Surrogate-model predictions

We ran ML-predicted r²SCAN+rVV10 on Pnma PtSi(011) on P63/mmc AuSn(10-11) and found that its W_sep is 1.7 J/m2.
When Fm-3m Co(111) on R-3 CaSnO3(0001) is calculated with ML-predicted r²SCAN+rVV10 (remark: this method failed a lab check: work of separation), the W_sep is 0.6 J/m2.
We ran ML-predicted r²SCAN+rVV10 on LiZn(111)/WSe₂(0001) (remark: this method failed a lab check: work of separation) and found that its W_sep is 0.6 J/m2.
We ran ML-predicted r²SCAN+rVV10 on LaZn(110)/TmTl(111) and found that its W_sep is 1.9 J/m2.
We ran ML-predicted r²SCAN+rVV10 on Be(0001)/δ-NbN(100) and found that its W_sep is 2.2 J/m2.
When the Zr(0001)–Sn-ended SrSnO₃(010) interface is calculated with ML-predicted r²SCAN+rVV10 (remark: this method failed a lab check: a work of adhesion's change between two substrates), the W_sep is 5.3 J/m2.
We ran ML-predicted r²SCAN+rVV10 on NbP(101)/Co₂FeAl(110) and found that its W_sep is 3.5 J/m2.
When NdMg₂(100)/KMgF₃(100) is calculated with ML-predicted r²SCAN+rVV10 (remark: this method failed a lab check: work of separation), the W_sep is 0.8 J/m2.
We ran ML-predicted r²SCAN+rVV10 on the Sc(0001)–WSi₂(001) interface (remark: this method has passed no lab check, and failed one on pairs that react) and found that its W_sep is 4 J/m2.
When the Rh(001)–AlPO₄(10−12) interface is calculated with ML-predicted r²SCAN+rVV10 (remark: this method failed a lab check: a work of adhesion's change between two substrates), the W_sep is 1 J/m2.
We ran ML-predicted r²SCAN+rVV10 on OsP₂(001)/Mg₄Nb₂O₉(0001) and found that its W_sep is 0.9 J/m2.
We ran ML-predicted r²SCAN+rVV10 on NbSi₂(10-10)/NbC(100) and found that its W_sep is 2.4 J/m2.
When LiTl(110)/Ti(10-10) is calculated with ML-predicted r²SCAN+rVV10, the W_sep is 2.2 J/m2.
We ran ML-predicted r²SCAN+rVV10 on Fd-3m MgCu2(111) on Fm-3m Fe3Al(100) and found that its W_sep is 3.3 J/m2.
We ran ML-predicted r²SCAN+rVV10 on Ni₃Sn₄(100)/VN(100) and found that its W_sep is 2 J/m2.
When TaTe₂(20-1)/BiCuS₂(001) is calculated with ML-predicted r²SCAN+rVV10 (remark: this method failed a lab check: work of separation), the W_sep is 0.4 J/m2.